formula & space group & system & functional & remark & result \\
\hline
LaNiRhSnAs & P4/nmm & - & ML-r²SCAN & - & formation energy -0.87 eV/atom \\
Ti3V13 & Amm2 & - & ML-r²SCAN & - & intrinsic resistivity at 300 K 94 μΩ cm \\
Ge/Mg0.6875Cd0.3125S interface on Ge(110) & - & - & ML-HSE06 with spin–orbit coupling & this method failed a lab check & valence-band offset (Ge minus Cd0.3125Mg0.6875S) 2.53 eV \\
MgV2O6 & Pbcn & neutral Mg vacancy, Mg-rich & ML-r²SCAN & - & E_f 9.26 eV \\
Y3Rh3Al(010) surface & Cmcm & - & ML-r²SCAN & - & workfunction 2.79 eV \\
Mg2Co3Sb & P63/mmc & - & ML-r²SCAN & - & predicted band gap 0.00 eV \\
RuIn2 & P4/mmm & - & ML-r²SCAN & - & elastic shear modulus 58 GPa \\
amorphous Ti0.41Te0.33Al0.14Si0.12O1.93 & - & - & ML-r²SCAN & a learned potential made the glass & static dielectric constant 16.8 \\